1. BP (boron phosphide) in #216, H_i defect: ML-HSE06 (remark: further charges may be stable) trap level Et − Ev (0/+) 1.15 eV
2. Mo (110) on ZnO (11−20) (wurtzite type): ML-r2SCAN+rVV10 with HSE06 band edges barrier height ΦBn -0.22 eV
3. LaCo2Al2B in P4/mmm, (211) surface: ML-r2SCAN surface energy 1.68 J/m^2
4. La2OSe2 in #14, (011) facet: ML-r2SCAN ionization energy 5.10 eV
5. BaCrReO6 in R-3m: ML-r2SCAN+U mh* 3.6 m₀
6. IrSi on β-Ga2O3(-201): ML-r2SCAN with HSE06 band edges (remark: this method failed a lab check) barrier height ΦBn 0.13 eV
7. cubic PtAl (111)/rhombohedral Al4C3 (0001) interface: ML-r2SCAN+rVV10 with HSE06 band edges (remark: this method failed a lab check) barrier height ΦBn 1.04 eV
8. melt-quenched amorphous SiO2–Sc2O3–Y2O3 (80.2 mol% SiO2, 16.8 mol% Sc2O3, 3 mol% Y2O3): ML-r2SCAN (remark: a learned potential made the glass) predicted band gap Eg including band-tail states 4.39 eV
9. CsGdSi6Ni12O32 in Cm: ML-r2SCAN+U bulk modulus 110 GPa
10. Fr2PbBr2I2 in I4/mmm: ML-r2SCAN+rVV10 average electron effective mass 0.35 m₀
11. cubic Pt (100)/orthorhombic AlGaN2 (010) [wurtzite (10-10)] interface, lattice match 2: ML-r2SCAN+rVV10 with HSE06 band edges (remark: this method failed a lab check) barrier height ΦBn 2.53 eV
12. Ni5AlSi in #123: ML-r2SCAN bulk modulus 198 GPa
13. Hf2SeIrGa4 in Amm2: ML-r2SCAN predicted bandgap 0.00 eV
14. SrIr2Ga3 in #63, Vac_Ga^{×} defect, gallium chemical potential at its upper limit: ML-r2SCAN formation energy 2.11 eV
15. melt-quenched amorphous Si10Te79Se11 (at.%): ML-r2SCAN with HSE06's shift (remark: a learned potential made the glass; this method failed a lab check) predicted Tauc-plot optical bandgap 0.66 eV
16. FrPuH6 in #148: ML-r2SCAN formation energy per atom -0.32 eV/atom